Machine-learning estimates, not calculations

Within ML-estimated r2SCAN+rVV10, Cmcm TiSi2(010) on Fd-3m MgIn2S4(100) (remark: this method failed a lab check: work of separation) is found to have a work of interfacial separation of 1.63 J m⁻².
a P-3m1 silver subfluoride (10-10)/I-42d CuBS2(110) junction was studied in ML-estimated r2SCAN+rVV10 (remark: this method failed a lab check: work of separation), where its work of interfacial separation equals 0.78 J m⁻².
Within ML-estimated r2SCAN+rVV10, R-3m Y2C(0001) on P-31m Ta2N(0001) is found to have a work of interfacial separation of 3.54 J m⁻².
Pm-3m Ni3Ge(110) on P21/c As2Se3(010) was studied in ML-estimated r2SCAN+rVV10 (remark: this method failed a lab check: work of separation), where its work of interfacial separation equals 2.19 J m⁻².
Im-3m V(111) on P63/mmc Ho(10-11) was studied in ML-estimated r2SCAN+rVV10, where its work of interfacial separation equals 3.31 J m⁻².
Within ML-estimated r2SCAN+rVV10, a Fm-3m gold(100)/P-6m2 LiPd(0001) junction is found to have a work of interfacial separation of 2.93 J m⁻².
a Cmcm yttrium monosilicide (010)/Pnma iron carbide (010) junction was studied in ML-estimated r2SCAN+rVV10, where its work of interfacial separation equals 2.51 J m⁻².
a P6/mmm yttrium diboride (11-20)/Fd-3m magnesium aluminate (110) junction was studied in ML-estimated r2SCAN+rVV10 (remark: this method failed a lab check: work of separation), where its work of interfacial separation equals 2.62 J m⁻².
a Fm-3m platinum(110)/Fm-3m cadmium fluoride (110) junction was studied in ML-estimated r2SCAN+rVV10 (remark: this method failed a lab check: work of separation), where its work of interfacial separation equals 1.1 J m⁻².
Within ML-estimated r2SCAN+rVV10, a Pm-3m ScPd3(111)/P213 PtAl(110) junction is found to have a work of interfacial separation of 3.3 J m⁻².
P-4m2 AlInAs2(112) [zincblende (110)] on Fm-3m KF(100) was studied in ML-estimated r2SCAN+rVV10, where its work of interfacial separation equals 0.28 J m⁻².
Within ML-estimated r2SCAN+rVV10, a P42/mnm tin dioxide (101)/P-3m1 SrMg2Sb2(10-11) junction is found to have a work of interfacial separation of 1.45 J m⁻².
a palladium(001)/niobium monoxide-type niobium monoxide (110) stack was studied in ML-estimated r2SCAN+rVV10 (remark: this method has passed no lab check, and failed one on pairs that react), where its work of separation (WoS) equals 3.64 J m⁻².
Within ML-estimated r2SCAN+rVV10, Im-3m Ta(110) on I4/mmm Dy2O2Te(101) (remark: this method failed a lab check: work of separation) is found to have a work of interfacial separation of 1.95 J m⁻².
P-3m1 Ta2C(01-11) on P4/mmm TiAl(001) was studied in ML-estimated r2SCAN+rVV10, where its work of interfacial separation equals 4.34 J m⁻².
an I4/mmm TaNi2(001)/Pm-3m SrHg(100) junction was studied in ML-estimated r2SCAN+rVV10, where its work of interfacial separation equals 2.54 J m⁻².